Surrogate-model predictions

According to surrogate r2SCAN+rVV10, cubic Rb2SnCl6(110) on a monoclinic ZrS3(001) substrate has a work of separation (WoS) of 0.18 J/m^2.
According to surrogate r2SCAN+rVV10, CuAu-I-type MnPt(101) on a cubic ZrIr3(100) substrate has a work of separation (WoS) of 4.74 J/m^2.
According to surrogate r2SCAN+rVV10, Pd(001) in contact with TaN-terminated ε-Fe2N-structured Ta2N(10−11) (remark: this method has passed no lab check, and failed one on pairs that react) has an interfacial cleavage energy of 3.76 J/m^2.
According to surrogate r2SCAN+rVV10, tetragonal Mo5Ge3(110) on a cubic ZnTe(110) substrate (remark: this method failed a lab check: work of separation) has a work of separation (WoS) of 1.67 J/m^2.
At the surrogate r2SCAN+rVV10 level, Ir(111) in contact with spinel-structured MgAl2O4(001) (remark: this method failed a lab check: a work of adhesion's change between two substrates) shows an interfacial cleavage energy of 0.9 J/m^2.
At the surrogate r2SCAN+rVV10 level, cubic La2Hf2O7(110) on a cubic CdSe(110) substrate shows a work of separation (WoS) of 0.51 J/m^2.
According to surrogate r2SCAN+rVV10, hexagonal WC(10-10) on a hexagonal Zr(0001) substrate has a work of separation (WoS) of 5.52 J/m^2.
At the surrogate r2SCAN+rVV10 level, tetragonal Zr3Te(110) on a tetragonal ScVO4(101) substrate (remark: this method failed a lab check: work of separation) shows a work of separation (WoS) of 2.88 J/m^2.
At the surrogate r2SCAN+rVV10 level, hexagonal WC(10-11) on an orthorhombic Ru2Si(001) substrate shows a work of separation (WoS) of 4.54 J/m^2.
According to surrogate r2SCAN+rVV10, tetragonal Hf2Ge(211) on a cubic ZrC(100) substrate has a work of separation (WoS) of 2.47 J/m^2.
According to surrogate r2SCAN+rVV10, body-centered cubic Li(110) on an orthorhombic perovskite KNbO3(010) substrate (remark: this method failed a lab check: work of separation) has a work of separation (WoS) of 1.62 J/m^2.
According to surrogate r2SCAN+rVV10, TaN(10-10) (P-62m) on an orthorhombic Sr3P4(110) substrate (remark: this method failed a lab check: work of separation) has a work of separation (WoS) of 2.65 J/m^2.
According to surrogate r2SCAN+rVV10, α-Co2Si(100) on a rhombohedral Pd20Te7(11-20) substrate has a work of separation (WoS) of 3.16 J/m^2.
According to surrogate r2SCAN+rVV10, Pnma PdSi(101) on P63mc CdS(10-10) (remark: this method failed a lab check: work of separation) has a work of separation (WoS) of 1.1 J/m^2.
According to surrogate r2SCAN+rVV10, hexagonal Ru(0001) on a tetragonal PtS(110) substrate (remark: this method failed a lab check: work of separation) has a work of separation (WoS) of 2.37 J/m^2.
At the surrogate r2SCAN+rVV10 level, tetragonal CoGa3(001) on a h-YInO3(10-10) substrate (remark: this method failed a lab check: work of separation) shows a work of separation (WoS) of 1.9 J/m^2.
At the surrogate r2SCAN+rVV10 level, body-centered cubic Na(100) on a rutile-type IrO2(110) substrate shows a work of separation (WoS) of 2.3 J/m^2.
At the surrogate r2SCAN+rVV10 level, orthorhombic PtGe(001) on a trigonal La2O3(01-11) substrate (remark: this method failed a lab check: work of separation) shows a work of separation (WoS) of 1.11 J/m^2.
At the surrogate r2SCAN+rVV10 level, trigonal SrMg2As2(0001) on a rhombohedral LaCuO2(11-20) substrate shows a work of separation (WoS) of 0.91 J/m^2.
According to surrogate r2SCAN+rVV10, cubic PrN(100) on a rhombohedral Ga2O3(01-12) substrate has a work of separation (WoS) of 2.39 J/m^2.
At the surrogate r2SCAN+rVV10 level, orthorhombic Pd3Te2(110) on a trigonal CaZn2P2(0001) substrate (remark: this method failed a lab check: work of separation) shows a work of separation (WoS) of 1.24 J/m^2.
At the surrogate r2SCAN+rVV10 level, tetragonal Mn2Au(110) on a D03-ordered Fe3Al(111) substrate shows a work of separation (WoS) of 3.21 J/m^2.
At the surrogate r2SCAN+rVV10 level, tetragonal Ti5Si4(001) on a tetragonal Ca4Sb2O(001) substrate (remark: this method failed a lab check: work of separation) shows a work of separation (WoS) of 1.58 J/m^2.
According to surrogate r2SCAN+rVV10, In(101) on Ru-ended RuSi(111) (caesium chloride structure) (remark: this method has passed no lab check, and failed one on pairs that react) has an interfacial cleavage energy of 2.53 J/m^2.